Machine-learning estimates (not first-principles results)

compound	space group	functional	remark	estimated E_g^SOC [eV]
AuCo₁₀Nb₆Ni₇	Pmmn	ML-r2SCAN	-	0.0
Si16H26Cl2N4O4Pt	P-1	ML-HSE06	-	3.6
C₄H₁₀N₂S	P2₁/c	ML-HSE06	-	4.9
BHoO₃	R3̄c	ML-HSE06	4f levels left out	6.9